Crystal; Symmetry; Case; Method; Remark; Result
β-Al₀.₇₅Ga₁.₂₅O₃–β-Al₁.₅Ga₀.₅O₃ heterointerface, pseudomorphic on β-Al₀.₅Ga₁.₅O₃(−201); -; -; an ML model of a dielectric-dependent hybrid with spin–orbit coupling; this method failed a lab check; VBM of the first layer relative to the second layer 0.26 eV
HfCeN2; P4/mmm; N migration by the vacancy mechanism, path: the easiest; ML-r2SCAN on a learned potential's paths; -; activation barrier for hopping 2.46 eV